Surrogate-model predictions

The Ga_O-Ta_Hf complex in zircon-type HfSiO4 was studied in surrogate HSE06 (remark: shallow levels aren't counted), where its ε(0/-1) − E_V equals 4.75 eV.
Within estimated HSE06, interstitial Be in the first coordination shell of a vacancy left by a missing Ga atom in β-Ga2O3 (remark: shallow levels aren't counted) is found to have a transition level above valence band (+1/0) of 0.85 eV.
Within estimated HSE06, the Li_Zn-Ta_Zn pair in wurtzite ZnO (P63mc) is found to have a binding energy of the pair in charge state +1 of 1.09 eV.
Within estimated HSE06, aluminum on the boron site next to tungsten on the boron site in cubic BN is found to have a fixed-charge binding energy (q = +1) of 0.14 eV.
Within ML-estimated HSE06, the La_Zr-Si_Zr complex in HfZrO4 (Pc) (an ordered alloy) is found to have a binding energy for E_F pinned at mid-gap of 0.58 eV.
Na replacing an Al atom beside a La atom occupying an Al site in alpha-Al2O3 was studied in estimated HSE06, where its fixed-charge binding energy (q = +1) equals 1.2 eV.
A Mg atom occupying a Hf site next to a Na_i interstitial in ferroelectric orthorhombic HfO2 was studied in ML-predicted HSE06, where its binding energy evaluated at the host's own trapped hole's level equals 0.4 eV.
Within ML-estimated HSE06, Fe on Al's site next to O on N's site in wurtzite AlN is found to have a binding energy for Fe_Al(-1) + O_N(+1) → Fe_Al–O_N(0) of 1.2 eV.
Within ML-predicted r2SCAN, Al migration by the interstitial mechanism in ZrSiO4 (I41/amd) (zircon-type, charge +1) is found to have a migration barrier of 1.21 eV.
Vanadium at an interstitial site complexed with Cu replacing Ca in α-calcium fluoride was studied in ML-HSE06 hybrid DFT, where its binding energy (positive if they attract) (Cu_Ca(-1) + vanadium_i(+1) → Cu_Ca–vanadium_i(0)) equals 1.63 eV.
Within ML-predicted HSE06, the B_In-Mg_Zn pair in InGaZnO4 (P2/m) (an ordered alloy) (remark: shallow levels aren't counted) is found to have a +1/0 level below the conduction band minimum of 2.63 eV.
Se_Nb bound to a nearest-neighbour Nb vacancy in Nb (bcc) was studied in ML-estimated r2SCAN, where its kinetic barrier to long-range diffusion equals 1.11 eV.
C on O's site next to interstitial Cr in α-quartz SiO2 was studied in surrogate HSE06 (remark: shallow levels aren't counted), where its depth of the -1/-2 level below the CBM equals 0.52 eV.
Within estimated HSE06, P substituting for Se as a nearest neighbour of the Te_Se substitutional defect in 2H-WSe2 (P63/mmc) is found to have a binding energy for P_Se(-1) + Te_Se(0) → P_Se–Te_Se(-1) of 0.03 eV.
Within ML-r2SCAN, Cu substituting C and migrating via a C vacancy with charge +1 in SiC (4H) is found to have an activation energy for migration of 4.14 eV.
Within surrogate HSE06, substitutional Zr on the In site and the H_i defect on neighbouring sites in zinc-blende InP (F-43m) (remark: shallow levels aren't counted) is found to have a position of the +2/0 level above the VBM of 0.81 eV.